At the ML model of the study of adsorption in HSE06+D4 (starting from r2SCAN's structures) level, Li₂TiSeO₆(100) surface (space group Pnn2) shows a ΔE_ads(NH₃) at the HSE06-D4 level of -1.38 eV.
According to an ML model of the study of adsorption in HSE06+D4 (starting from r2SCAN's structures), ZnSnN₂(110) surface (space group I4̄2d) has a ΔE_ads(CH₃) at the HSE06-D4 level of -0.10 eV.
According to an ML model of the study of adsorption in HSE06 (starting from r2SCAN's structures), the (116) surface of La3CoRuCu4Si6 (space group I4mm) has an adsorption energy E_ads of OH calculated with the HSE06 hybrid functional of -1.28 eV.
At the ML model of the study of adsorption in HSE06+D4 (starting from r2SCAN+rVV10's structures) level, Ni₃₀OsSn₉(401̄) surface (space group Cm) shows a ΔE_S* (HSE06+D4) of -2.38 eV.
At the ML model of the study of adsorption in HSE06+D4 (starting from r2SCAN's structures) level, Y₆Zr₂C(112̄) surface (space group P2₁/c) shows a ΔE_ads(CO) at the HSE06-D4 level of -3.70 eV.
At the ML-r²SCAN level, the (110) surface of V5Se4 (space group I4/m) shows a H adsorption energy (r2SCAN) of 0.39 eV.
At the ML model of the study of adsorption in HSE06 (starting from r2SCAN's structures) level, FeIr₄Ga₃(310) surface (space group Im3̄m) shows a DFT-HSE06 adsorption energy of atomic hydrogen of -0.87 eV.
According to ML-RPBE, the (210) surface of RhAuCd2 (space group P4/mmm) has a RPBE adsorption energy of H of -0.29 eV.